Machine-learning estimates, not calculations

With ML-estimated HSE06, we obtain for the Al_Hf–Ni_i center in baddeleyite-type HfO2 (remark: shallow levels aren't counted) a transition level ε(-/0) measured down from the CBM of 2.05 eV. With ML-estimated r²SCAN, we obtain for migration of the P interstitial in 4H-SiC (q=+2) a migration barrier of 1.77 eV.